Properties predicted by machine learning for known or invented materials:

| compound | space group | functional | elastic modulus c$_{66}$ [GPa] |
|---|---|---|---|
| BaV4O8 | C2/m | ML-r2SCAN+U | 56.7 |
| orthorhombic Au$_{3}$Sn | Imm2 | ML-r2SCAN meta-GGA | 16.6 |
| orthorhombic V$_{3}$Po | Cmmm | ML-r2SCAN meta-GGA | 51.4 |
| monoclinic Np$_{5}$Au | C2/m | ML-r2SCAN meta-GGA | 56.0 |
| Sr2Sc2Al7Ga4Cu5 | Pmm2 | ML-r2SCAN meta-GGA | 66.5 |
| SbTeO4 | C2 | ML-r2SCAN meta-GGA | 28.5 |
| C12H10NiN2O8 | P2/c | ML-r2SCAN+rVV10 | 12.6 |
| Y6HfTe3S2 | C2/m | ML-r2SCAN+rVV10 | 44.7 |
| MgZnRuO4 | Imma | ML-r2SCAN meta-GGA | 43.9 |
| orthorhombic ordered Si$_{0.5}$Ge$_{1.5}$Te$_{0.5}$Se$_{0.5}$S$_{2}$ | Pbam | ML-r2SCAN+rVV10 | 8.3 |
| orthorhombic Sr$_{2}$AgO$_{2}$(AsO$_{4}$) | Cmc2$_{1}$ | ML-r2SCAN meta-GGA | 10.2 |
| orthorhombic YZrZn | Cmcm | ML-r2SCAN meta-GGA | 43.3 |